Machine-learning estimates, not calculations

With estimated r²SCAN+rVV10, we obtain for C54-type titanium disilicide (010) with an iridium(111) overlayer (remark: this method has passed no lab check, and failed one on pairs that react) a work of separation of 4.5 J m-2. With estimated r²SCAN+rVV10, we obtain for Zr(0001) on N-ended TaN(11−21) (ε-TaN structure) (remark: this method has passed no lab check, and failed one on pairs that react) a work of separation of 4.5 J m-2. With estimated r²SCAN+rVV10, we obtain for Fm-3m HfO2(111) on R-3m B6P(10-11) a work of separation of 2 J m-2. With estimated r²SCAN+rVV10, we obtain for hexagonal Ti2GaC(0001)/orthorhombic V3B4(001) a work of separation of 4.5 J m-2. Calculations on cubic rubidium calcium fluoride (100)/rhombohedral RbLaS2(10-14) with estimated r²SCAN+rVV10 yield a work of separation of 0.8 J m-2. With estimated r²SCAN+rVV10, we obtain for cubic NbIr3(110)/orthorhombic calcium stannate (100) (remark: this method failed a lab check: work of separation) a work of separation of 3 J m-2. With estimated r²SCAN+rVV10, we obtain for cubic calcium(111)/orthorhombic BaAu2P4(001) (remark: this method failed a lab check: work of separation) a work of separation of 2.5 J m-2. Calculations on cubic Nb3Pt(110)/orthorhombic RbO(011) with estimated r²SCAN+rVV10 (remark: this method failed a lab check: work of separation) yield a work of separation of 0.7 J m-2. Calculations on orthorhombic RbO(011)/tetragonal magnesium fluoride (100) with estimated r²SCAN+rVV10 yield a work of separation of 0.3 J m-2. Calculations on I-4 Zr3Te(100) on P-6m2 MoC(11-20) with estimated r²SCAN+rVV10 yield a work of separation of 4.1 J m-2. With estimated r²SCAN+rVV10, we obtain for cubic TmMg(110)/cubic cobalt disilicide (110) a work of separation of 3.8 J m-2. With estimated r²SCAN+rVV10, we obtain for cubic LaZn(110)/cubic nickel disilicide (111) a work of separation of 2.6 J m-2. With estimated r²SCAN+rVV10, we obtain for hexagonal Ti2AlN(0001)/hexagonal iron monostannide (0001) a work of separation of 4.5 J m-2. Calculations on orthorhombic lanthanum indate (110)/trigonal CaCd2P2(0001) with estimated r²SCAN+rVV10 yield a work of separation of 0.9 J m-2. With estimated r²SCAN+rVV10, we obtain for Al-terminated aluminum diboride (0001) with a magnesium(0001) overlayer (remark: this method has passed no lab check, and failed one on pairs that react) a work of separation of 1.4 J m-2. With estimated r²SCAN+rVV10, we obtain for orthorhombic nickel diantimonide (010)/hafnium oxide (100) [Pca21] (remark: this method failed a lab check: work of separation) a work of separation of 0.4 J m-2.